A fitted model's guesses for known or invented materials:

Ti4Ta2C3S3 [Pmm2] | ML-r2SCAN | λ × ρ0 22.6 ×10⁻¹⁶ Ω m²